ML-r2SCAN+rVV10 with HSE06 band edges gives strontium fluoride (111) covered by scandium antimonide (100) (remark: this method failed a lab check) an electron barrier of 2.37 eV. ML-r2SCAN+rVV10 with HSE06 band edges predicts that P4/mmm TiAlN2(001) [rock salt (100)] on Fd-3m Ge(100) (remark: this method failed a lab check) has an electron barrier of 0.84 eV. ML-r2SCAN+rVV10 with HSE06 band edges gives lead tetrafluoride (001) covered by scandium arsenide (100) (remark: this method failed a lab check) an electron barrier of -0.06 eV. ML-r2SCAN+rVV10 with HSE06 band edges gives BaO2H2 (10-1) covered by titanium (10-10) (remark: this method failed a lab check) an electron barrier of 1.48 eV.